Formula & Symmetry & Functional & Result \\
\hline
trigonal BaGeMnO$_{6}$ & P312, No. 149 & ML-r2SCAN and HSE06 & (k_t²)_max 0.2 % \\
monoclinic RbLiSnTe$_{2}$ & C2/m, No. 12 & ML-r2SCAN+rVV10 shifted to the HSE06 gap & static index of refraction (electronic only) 2.6 \\
Ni2SnO2 & I4/mcm & ML-r²SCAN & wavelength of the dip in reflectivity 479 nm \\
Ba$_2$O$_4$S$_2$SrTe & C2/m, monoclinic & ML-r2SCAN shifted to the HSE06 gap + SOC & birefringence at 589 nm 0.3 \\